| crystal | method | remark | result |
|---|---|---|---|
| LaInO3/PbZr0.75Sn0.25O3 heterostructure on a (001) KTaO3 substrate | an ML model of a dielectric-dependent hybrid + spin-orbit coupling | this method failed a lab check | CBO (PbZr0.75Sn0.25O3 relative to LaInO3) -1.36 eV |
| SrHf0.25Sn0.75O3/LaScO3 heterostructure on a (001) NaTaO3 substrate | an ML model of a dielectric-dependent hybrid + spin-orbit coupling | this method failed a lab check | CBO (LaScO3 relative to SrHf0.25Sn0.75O3) 1.26 eV |